Neural-network predictions for real and hypothetical materials:

Crystal  Symmetry  Functional  Elastic stiffness constant C11 [GPa]
LaTa2Ir3  P4/mmm  ML-r²SCAN  316